Surrogate-model predictions

NiSi2 (Fm-3m), Ni-site W with an adjacent Ni vacancy, fluorite-type by ML-estimated r2SCAN -> rate-limiting migration barrier 3.43 eV
α-quartz SiO2, nearest-neighbour configuration of a single Si vacancy and an interstitial H atom by ML-HSE06 (remark: shallow levels aren't counted) -> E(0/-1) − E_VBM 3.12 eV
SiGe, ordered as zinc blende (the real alloy is random), nearest-neighbor pair of a F_i interstitial and rhenium at a germanium site by ML-HSE06 -> Fermi-level-dependent binding energy at mid-gap 0.78 eV
bixbyite Y2O3, nearest-neighbor pair of an iron atom occupying an yttrium site and chlorine in place of one oxygen atom by surrogate HSE06 (remark: shallow levels aren't counted) -> -1/-2 thermodynamic level (from VBM) 5.36 eV
diamond, Be(C) diffusing via V(C) with charge -2 by ML-predicted r2SCAN -> hopping barrier for long-range diffusion 4.67 eV
bixbyite In2O3, Sc-on-In substitution with a single K interstitial as its nearest neighbour by ML-HSE06 -> binding energy in the neutral charge state 0.16 eV
diamond-cubic Ge, Ru on Ge's site next to Sb on Ge's site by ML-predicted HSE06 -> binding energy at E_F = the conduction band's bottom 0.32 eV
hexagonal La2O3, Be atom at an interstitial site next to a Fe interstitial by ML-predicted HSE06 -> binding energy (positive if they attract) (between neutral defects) 0.33 eV